Approximate values: calculated results with some random noise added.

The binding energy (energy released on pairing) for neutral pair from neutral constituents that approximate HSE assigns to a H interstitial adjacent to an O vacancy in MgO (remark: the atom fills the vacancy) is 3.25 eV.
The approximate r²SCAN number for the 3D migration energy barrier Em of B_i diffusion in 3C-SiC (+1 charge state) (remark: The lowest form's or the saddle's largest moves, in the smaller cell and then in HSE06, add up to over 0.8 Å, so HSE06's value is less sure) is 1.35 eV.
Q: What is the approximate r2SCAN+rVV10 with HSE06 band edges valence band discontinuity ΔEv (positive if higher in GeBi2Te4) for SbI3 on GeBi2Te4 (remark: this method failed a lab check: barrier for holes)? A: about 0.74 eV.
At the approximate r²SCAN level, the E_rel (lowest found at r = 4.01 Å, q = 0, zero at the nearest pair) for F on O's site next to N on O's site in β-Ga2O3 (C2/m) is 0.12 eV.
The conduction band discontinuity ΔEc (positive if higher in TiNBr) that approximate r2SCAN+rVV10 with HSE06 band edges assigns to a TiNBr/ZnPS3 van der Waals heterostructure is about -2.3 eV.
We consider vacancy-mediated Bi diffusion on the Ge sublattice in Ge (-2 charge state, unpaired electrons: 1) (remark: At the lowest form or the saddle a carrier is only weakly bound, and spreads over much of the supercell; The program warned of excitonic_instability at the lowest form or on the highest hop, so an electronic state may not be the lowest), for which the approximate HSE 3D migration energy barrier Em is 1.80 eV.
We consider Sn migration by the interstitial mechanism in La2O3 (P-3m1, hexagonal, charge +4), for which the approximate r²SCAN migration barrier in the (0 0 1) plane is 0.6 eV.
For the valence band discontinuity ΔEv (positive if higher in ZrNCl) for a SnS/ZrNCl van der Waals heterostructure (remark: unreliable, as it has next to no gap; this method failed a lab check: barrier for holes), the approximate r2SCAN+rVV10 with HSE06 band edges value is -2.70 eV.
The approximate r2SCAN+rVV10 with HSE06 band edges result for the valence band discontinuity ΔEv (positive if higher in CdSe) of rhombohedral Bi2Te2S(0001) with a cubic CdSe(111)A overlayer is -0.1 eV.
Within the approximate HSE06 with spin–orbit coupling approximation, the conduction band discontinuity ΔEc (positive if higher in In0.875Ga0.125As0.625Sb0.375) for the AlSb/In0.875Ga0.125As0.625Sb0.375 interface, strained to GaSb (001) (remark: a layer has next to no gap) takes the value -1.41 eV.
Note that the approximate HSE06 with spin–orbit coupling valence band discontinuity ΔEv (positive if higher in Si0.96875Ge0.03125) for the Ge0.03125Si0.96875/Ge0.28125Si0.71875 interface, strained to Si (001) is -0.29 eV.
The approximate HSE prediction for the binding energy (energy released on pairing) for neutral pair from neutral constituents of F at the O position adjacent to F at the O position in rutile TiO2 (P4_2/mnm) (remark: sensitive to the host's soft mode) is 0.03 eV.
